Estimated by a model fitted to DFT

monoclinic Ni₃Sn₄ (001)/orthorhombic Ni₂Si (001); ML-estimated r2SCAN+rVV10; interface separation energy: 2.61 J m-2
cubic Mo₃Si (100)/hexagonal Pt₂Ge (101̄0); ML-estimated r2SCAN+rVV10; interface separation energy: 4.4 J m-2
rhombohedral LiPb (101̄1)/tetragonal PtS (112); ML-estimated r2SCAN+rVV10 (remark: this method failed a lab check: work of separation); interface separation energy: 2.27 J m-2
rhombohedral KNdS₂ (101̄4)/rhombohedral BaTiO₃ (112̄0); ML-estimated r2SCAN+rVV10; interface separation energy: 0.86 J m-2
monoclinic Pd₇Se₂ (001)/hexagonal Cd (101̄0); ML-estimated r2SCAN+rVV10; interface separation energy: 2.22 J m-2
Sc(0001) on TiSi(210) (FeB structure); ML-estimated r2SCAN+rVV10 (remark: this method has passed no lab check, and failed one on pairs that react); work of interfacial separation per unit area: 3.03 J m-2
cubic YPt₃ (100)/cubic Li (110); ML-estimated r2SCAN+rVV10; interface separation energy: 3.71 J m-2
monoclinic InNbO₄ (110)/cubic ZnS (110); ML-estimated r2SCAN+rVV10; interface separation energy: 1.15 J m-2
cubic YH₂ (111)/cubic YMg (100); ML-estimated r2SCAN+rVV10; interface separation energy: 1.44 J m-2
cubic Ir (110)/trigonal CaI₂ (0001); ML-estimated r2SCAN+rVV10 (remark: this method failed a lab check: work of separation); interface separation energy: 0.58 J m-2
hexagonal Dy (101̄1)/monoclinic BaBiO₃ (111); ML-estimated r2SCAN+rVV10 (remark: this method failed a lab check: work of separation); interface separation energy: 4.76 J m-2
rhombohedral TlErS₂ (0001)/trigonal CaZn₂P₂ (0001); ML-estimated r2SCAN+rVV10; interface separation energy: 0.33 J m-2
I4/mmm BaO2(001) on P-3m1 BaMg2As2(0001); ML-estimated r2SCAN+rVV10; interface separation energy: 0.83 J m-2
rhombohedral HgIn (011̄2)/tetragonal TaO₂ (110); ML-estimated r2SCAN+rVV10; interface separation energy: 1.08 J m-2
tetragonal Nb₃Si₂ (111)/hexagonal Pd₂Ge (112̄1); ML-estimated r2SCAN+rVV10; interface separation energy: 3.59 J m-2
trigonal Ti₃O (0001)/cubic HfRu (110); ML-estimated r2SCAN+rVV10; interface separation energy: 4.51 J m-2
cubic Au (110)/monoclinic Nb₂O₅ (100); ML-estimated r2SCAN+rVV10 (remark: this method failed a lab check: work of separation); interface separation energy: 0.8 J m-2
P4/mmm NbRu(101) on Pnma Pt2Ge3(100); ML-estimated r2SCAN+rVV10; interface separation energy: 3.56 J m-2
cubic ZrIr₃ (100)/tetragonal Ni₃P (100); ML-estimated r2SCAN+rVV10; interface separation energy: 4.25 J m-2
Tl (0001) on N-terminated ε-Fe2N-structured Ta₂N (1̄21̄1); ML-estimated r2SCAN+rVV10 (remark: this method has passed no lab check, and failed one on pairs that react); work of interfacial separation per unit area: 1.37 J m-2
orthorhombic Nb₂C (100)/tetragonal Fe₂B (001); ML-estimated r2SCAN+rVV10; interface separation energy: 3.57 J m-2
orthorhombic Ga (100)/rhombohedral LaCuO₂ (011̄2); ML-estimated r2SCAN+rVV10 (remark: this method failed a lab check: work of separation); interface separation energy: 0.86 J m-2
cubic Pb (100)/cubic NdS (100); ML-estimated r2SCAN+rVV10; interface separation energy: 0.85 J m-2
P63/mcm Zr5Ge3(10-10) on P63/mcm Sc5Ge3(10-10); ML-estimated r2SCAN+rVV10; interface separation energy: 3.17 J m-2